Estimates, from a fitted model

For each compound: ML-estimated room-temperature thermal conductivity [W/(m K)]; ML-estimated Debye temperature [K]; ML-estimated melting point [K]; ML-estimated highest phonon frequency [cm⁻¹]; ML-estimated average volume per atom [Å³]
Mg8Ge3Si [Fm-3m]: 3.80 496 1348 277 21.6
NbNiSn: 6.7 322 1543 250 17.20
CdGeAs1.9P0.1: 3.51 251 951 327 24.7
TaMnSe3: 2.76 193 1494 261 21.1
GaSiSe3: 2.20 210 1013 534 23.8
KRb6Pd3Cl19: 0.88 167 693 345 27.1
NaLaSi3O8: 1.59 475 1569 1127 13.41
BCuSi: 22.7 568 1255 654 11.37
Ba0.7Sr0.3F2: 3.11 301 1575 311 18.62
CdGa2SeS3: 2.08 263 1332 351 23.2
Be0.94Cd0.06Cu2SnTe4: 3.21 231 1045 458 26.5
MgCd2Sb2: 1.27 182 939 184 26.9
CuP2O4: 3.04 325 847 1162 13.33
GdNbP: 11.4 315 2137 325 19.92
BaBiSeO: 1.02 185 1321 462 26.8
Pb0.8Mn0.2S: 0.77 185 1183 257 24.9
Rb3VTe4: 0.68 114 913 298 40.8
Rb3Nb6SeBr17: 0.76 157 923 308 28.4
K3Sb2Br9: 0.407 141 786 213 35.9
Zr0.75Sn0.25O2 [P-3m1]: 4.75 524 2328 733 11.50
Al2GeS5: 2.75 352 1250 507 21.4
BiS3P: 0.97 197 842 535 23.9
Bi0.96Sb0.04: 8.8 122 537 107 34.7
CePSe2SO3: 2.00 248 1012 1001 20.7